Formula	Symmetry	Functional	Result
Cs2Be3Se4	Ibam	ML-r2SCAN, quasi-harmonic to first order	mean linear thermal expansion coefficient at 300 K from r2SCAN 19.8 ppm/°C
Y$_2$CuAuO$_4$ (yttrium copper gold oxide)	#187	ML-DFT-r2SCAN	direction-averaged coefficient of linear thermal expansion (CLTE) at 300 K 3.0 ppm/°C
intermetallic Tc$_4$Al$_3$	#129	ML-r2SCAN, quasi-harmonic to first order	mean linear thermal expansion coefficient at 300 K from r2SCAN 6.9 ppm/°C
CuGeAsTe	#14	ML-DFT-r2SCAN	direction-averaged coefficient of linear thermal expansion (CLTE) at 300 K 9.7 ppm/°C
Cs$_2$SrTe$_2$ (cesium strontium telluride)	#72	ML-r2SCAN+rVV10	direction-averaged coefficient of linear thermal expansion (CLTE) at 300 K 19.8 ppm/°C
Hf5Sb3Ru	Fm-3m	ML-DFT-r2SCAN	direction-averaged coefficient of linear thermal expansion (CLTE) at 300 K 9.7 ppm/°C
Ca2MnIr3Ga4	P-4m2	ML-r2SCAN, quasi-harmonic to first order	mean linear thermal expansion coefficient at 300 K from r2SCAN 10.8 ppm/°C
TiMo$_3$C$_8$ (titanium molybdenum carbide)	#193	ML-r2SCAN, quasi-harmonic to first order	mean linear thermal expansion coefficient at 300 K from r2SCAN 5.2 ppm/°C
YMnSi (yttrium manganese silicide)	#62	ML-r2SCAN, quasi-harmonic to first order	mean linear thermal expansion coefficient at 300 K from r2SCAN 11.0 ppm/°C
CaVSi (calcium vanadium silicide)	#62	ML-DFT-r2SCAN	direction-averaged coefficient of linear thermal expansion (CLTE) at 300 K 11.6 ppm/°C
B$_2$TeF$_6$	#144	ML-r2SCAN, quasi-harmonic to first order	mean linear thermal expansion coefficient at 300 K from r2SCAN 26.5 ppm/°C
CdAs$_2$ (cadmium arsenide)	#92	ML-r2SCAN+rVV10	direction-averaged coefficient of linear thermal expansion (CLTE) at 300 K 6.3 ppm/°C
ZrTi3Te8	Pnnm	ML-r2SCAN, quasi-harmonic to first order	mean linear thermal expansion coefficient at 300 K from r2SCAN 16.6 ppm/°C
LiBa2ReN4	P21/m	ML-DFT-r2SCAN	direction-averaged coefficient of linear thermal expansion (CLTE) at 300 K 14.3 ppm/°C
Ba16Sc12TiV3	Amm2	ML-r2SCAN, quasi-harmonic to first order	mean linear thermal expansion coefficient at 300 K from r2SCAN 16.5 ppm/°C
intermetallic Sc$_4$IrCu$_2$Ga	#166	ML-r2SCAN, quasi-harmonic to first order	mean linear thermal expansion coefficient at 300 K from r2SCAN 12.0 ppm/°C
intermetallic Rb$_4$Ba$_3$LaBi$_4$	#1	ML-r2SCAN, quasi-harmonic to first order	mean linear thermal expansion coefficient at 300 K from r2SCAN 22.2 ppm/°C
AlSnIr$_2$O$_7$ (aluminum tin iridium oxide)	#167	ML-r2SCAN+U	direction-averaged coefficient of linear thermal expansion (CLTE) at 300 K 5.1 ppm/°C
PtPbO3	P4mm, no. 99	ML-DFT-r2SCAN	direction-averaged coefficient of linear thermal expansion (CLTE) at 300 K 6.3 ppm/°C
BeSe (beryllium selenide)	#164	ML-r2SCAN, quasi-harmonic to first order	mean linear thermal expansion coefficient at 300 K from r2SCAN 10.3 ppm/°C
Hf$_{27}$P$_{16}$ (hafnium phosphide)	#71	ML-DFT-r2SCAN	direction-averaged coefficient of linear thermal expansion (CLTE) at 300 K 7.7 ppm/°C
Ge$_2$TeSe	#160	ML-r2SCAN+rVV10, quasi-harmonic to first order	mean linear thermal expansion coefficient at 300 K from r2SCAN 11.6 ppm/°C
In16CaAs15	I-43m	ML-r2SCAN, quasi-harmonic to first order	mean linear thermal expansion coefficient at 300 K from r2SCAN 6.2 ppm/°C
intermetallic Sm$_2$Ir$_2$In	#71	ML-r2SCAN, quasi-harmonic to first order	mean linear thermal expansion coefficient at 300 K from r2SCAN 10.4 ppm/°C